Rough figures, taken from calculations and perturbed at random

Within approximate HSE06, a complex of Ca occupying one Hf site and one H atom in an interstitial position at nearest-neighbour separation in m-HfO2 is found to have an energy of the -1/-3 transition below the conduction band bottom of 1.65 eV.